These calculated values have been blurred a little, so none is exact

Crystal  Space group  Case  Functional  Remark  Result
wurtzite GaN  P63mc  Sc_Ga substitutional defect directly beside interstitial N  approximate HSE06  -  +2/+1 ionization level above the VBM 0.34 eV
monoclinic ZrO2  P21/c  interstitial F next to a single Ga atom replacing Zr  approximate HSE06  Ga_Zr–F_i(+1) can rearrange into a lower defect; a lower state of Ga_Zr–F_i(+1) may be missing; F_i(+1) can rearrange into a lower defect; F_i can rearrange into a lower defect  binding energy associated with Ga_Zr(0) + F_i(+1) → Ga_Zr–F_i(+1) 2.45 eV
HfO2  Pca21  La_Hf-Mg_Hf pair  approximate HSE06  -  transition level above valence band (-1/-3) 1.18 eV
wurtzite AlN  -  Sc_Al substitution next to a N_i interstitial  approximate HSE06  -  +2/+1 thermodynamic level (from VBM) 0.8 eV
4H-SiC  P63mc  Sc on Si's site next to Sc on Si's site  approximate HSE06  -  charge-conserving binding energy for Sc_Si(-1) + Sc_Si(-1) → Sc_Si–Sc_Si(-2) -0.5 eV